A fitted model's guesses for known or invented materials (not calculations).

| formula | method | remark | result |
|---|---|---|---|
| In0.625Ga0.375As0.5625P0.4375/In0.875Ga0.125As0.3125P0.6875 heterojunction, (001) orientation, at the in-plane lattice constant of GaAs | ML-HSE06 + SOC | this method failed a lab check | conduction band offset (In0.875Ga0.125As0.3125P0.6875 relative to In0.625Ga0.375As0.5625P0.4375) -0.02 eV |
| ZnSe0.9375Te0.0625/In0.75Al0.25As0.4375P0.5625 heterojunction, (110) orientation, at the in-plane lattice constant of InP | ML-HSE06 + SOC | this method failed a lab check | conduction band offset (In0.75Al0.25As0.4375P0.5625 relative to ZnSe0.9375Te0.0625) 0.03 eV |
| In0.5Ga0.5As0.5625P0.4375/Al0.125Ga0.875As0.9375P0.0625 on GaAs(110) | ML-HSE06 + SOC | this method failed a lab check | conduction band offset (Al0.125Ga0.875As0.9375P0.0625 relative to In0.5Ga0.5As0.5625P0.4375) 0.18 eV |
| Cd0.1875Mg0.8125Te/Hg0.0625Cd0.9375Te heterojunction, (001) orientation, at the in-plane lattice constant of Cd0.5Mg0.5Te | ML-HSE06 + SOC | this method failed a lab check | conduction band offset (Hg0.0625Cd0.9375Te relative to Cd0.1875Mg0.8125Te) -0.87 eV |
| In0.5625Ga0.4375As/GaAs heterojunction, (001) orientation, at the in-plane lattice constant of GaAs | ML-HSE06 + SOC | this method failed a lab check | conduction band offset (GaAs relative to In0.5625Ga0.4375As) 0.41 eV |
| Ge/GaP0.6875Sb0.3125 heterojunction, (001) orientation, at the in-plane lattice constant of Si | ML-HSE06 + SOC | this method failed a lab check | conduction band offset (GaP0.6875Sb0.3125 relative to Ge) 0.06 eV |
| Al0.1875Ga0.8125Sb/Si0.0625Ge0.875Sn0.0625 heterojunction, (001) orientation, at the in-plane lattice constant of In0.125Al0.875Sb | ML-HSE06 + SOC | this method failed a lab check | conduction band offset (Si0.0625Ge0.875Sn0.0625 relative to Al0.1875Ga0.8125Sb) -0.86 eV |
| Ge0.90625Sn0.09375/Si0.0625Ge0.9375 heterojunction, (001) orientation, at the in-plane lattice constant of Si0.46875Ge0.53125 | ML-HSE06 + SOC | this method failed a lab check | conduction band offset (Si0.0625Ge0.9375 relative to Ge0.90625Sn0.09375) 0.08 eV |
| In0.375Al0.625As/Al0.625Ga0.375As0.75Sb0.25 on InP(001) | ML-HSE06 + SOC | this method failed a lab check | conduction band offset (Al0.625Ga0.375As0.75Sb0.25 relative to In0.375Al0.625As) 0.18 eV |
| In0.75Ga0.25As/Cd0.8125Mg0.1875S0.5625Se0.4375 on InP(001) | ML-HSE06 + SOC | this method failed a lab check | conduction band offset (Cd0.8125Mg0.1875S0.5625Se0.4375 relative to In0.75Ga0.25As) 0.33 eV |
| In0.5Ga0.5P/Al0.75Ga0.25As0.1875Sb0.8125 on GaAs(001) | ML-HSE06 + SOC | this method failed a lab check | conduction band offset (Al0.75Ga0.25As0.1875Sb0.8125 relative to In0.5Ga0.5P) -0.09 eV |
| Si0.75Ge0.25/Si0.6875Ge0.1875Sn0.125 heterojunction, (110) orientation, at the in-plane lattice constant of Si | ML-HSE06 + SOC | this method failed a lab check | conduction band offset (Si0.6875Ge0.1875Sn0.125 relative to Si0.75Ge0.25) -0.25 eV |
| In0.75Ga0.25As/Cd0.4375Mg0.5625S on AlSb(001) | ML-HSE06 + SOC | this method failed a lab check | conduction band offset (Cd0.4375Mg0.5625S relative to In0.75Ga0.25As) 0.90 eV |
| In0.4375Al0.5625As0.625P0.375/In0.1875Al0.3125Ga0.5As heterojunction, (001) orientation, at the in-plane lattice constant of GaAs | ML-HSE06 + SOC | this method failed a lab check | conduction band offset (In0.1875Al0.3125Ga0.5As relative to In0.4375Al0.5625As0.625P0.375) -0.08 eV |
| InAs0.5625P0.4375/Al0.25Ga0.75P0.0625Sb0.9375 heterojunction, (001) orientation, at the in-plane lattice constant of InP | ML-HSE06 + SOC | this method failed a lab check | conduction band offset (Al0.25Ga0.75P0.0625Sb0.9375 relative to InAs0.5625P0.4375) 0.89 eV |
| Al0.75Ga0.25P/GaAs0.3125P0.6875 on GaAs(001) | ML-HSE06 + SOC | this method failed a lab check | conduction band offset (GaAs0.3125P0.6875 relative to Al0.75Ga0.25P) 0.38 eV |
| Al0.75Ga0.25As0.6875Sb0.3125/Al0.875Ga0.125As on InP(001) | ML-HSE06 + SOC | this method failed a lab check | conduction band offset (Al0.875Ga0.125As relative to Al0.75Ga0.25As0.6875Sb0.3125) -0.24 eV |
| Al0.125Ga0.875As0.5P0.5/Al0.5625Ga0.4375As on GaAs(001) | ML-HSE06 + SOC | this method failed a lab check | conduction band offset (Al0.5625Ga0.4375As relative to Al0.125Ga0.875As0.5P0.5) 0.07 eV |
| GaAs/Al0.5625Ga0.4375As0.125P0.875 heterojunction, (001) orientation, at the in-plane lattice constant of GaP | ML-HSE06 + SOC | this method failed a lab check | conduction band offset (Al0.5625Ga0.4375As0.125P0.875 relative to GaAs) -0.27 eV |
| GaAs/In0.8125Al0.1875As heterojunction, (001) orientation, at the in-plane lattice constant of InP | ML-HSE06 + SOC | this method failed a lab check | conduction band offset (In0.8125Al0.1875As relative to GaAs) -0.12 eV |
| Ge/Zn0.5Cd0.5S on Sn(110) | ML-HSE06 + SOC | this method failed a lab check | conduction band offset (Zn0.5Cd0.5S relative to Ge) 0.19 eV |
| InP0.6875Sb0.3125/AlAs0.625Sb0.375 heterojunction, (110) orientation, at the in-plane lattice constant of InP | ML-HSE06 + SOC | this method failed a lab check | conduction band offset (AlAs0.625Sb0.375 relative to InP0.6875Sb0.3125) 0.57 eV |
| In0.3125Al0.5625Ga0.125N/Mg0.0625Cd0.125Zn0.8125O on AlN(0001) | ML-HSE06 + SOC | this method failed a lab check | conduction band offset (Mg0.0625Cd0.125Zn0.8125O relative to In0.3125Al0.5625Ga0.125N) -0.26 eV |
| Si0.375Ge0.625/Si0.25Ge0.75 heterojunction, (001) orientation, at the in-plane lattice constant of Si | ML-HSE06 + SOC | this method failed a lab check | conduction band offset (Si0.25Ge0.75 relative to Si0.375Ge0.625) 0.05 eV |